Task: estimate the ML-r2SCAN+rVV10 result for CrP2S6 [R3] (remark: without LO-TO splitting).
Answer: highest Γ-point phonon frequency 563 cm-1

Task: estimate the ML-r²SCAN result for Ga3LiP2Se2 [P-4m2] (remark: without LO-TO splitting).
Answer: highest Γ-point phonon frequency 428 cm-1

Task: estimate the ML-r2SCAN+rVV10 result for CeSb3Te6 [R-3m] (remark: without LO-TO splitting).
Answer: highest Γ-point phonon frequency 164 cm-1

Q: What does ML-r2SCAN+rVV10 give for YZn7I14Cl3 [C2] (remark: without LO-TO splitting)?
A: The highest Γ-point phonon frequency is 272 cm-1.

Task: estimate the ML-r²SCAN result for BaO6Pb2U [P21/c] (remark: without LO-TO splitting).
Answer: highest Γ-point phonon frequency 700 cm-1

Q: What does ML-r²SCAN give for As4GeSiSr2 [C2/c] (remark: without LO-TO splitting)?
A: The highest Γ-point phonon frequency is 399 cm-1.

Task: estimate the ML-r²SCAN result for Ba3Hf5Mn3O18Si [P-1] (remark: without LO-TO splitting).
Answer: highest Γ-point phonon frequency 864 cm-1

Q: What does ML-r2SCAN+U give for Au2BF13Mn [C2/c] (remark: without LO-TO splitting)?
A: The highest Γ-point phonon frequency is 951 cm-1.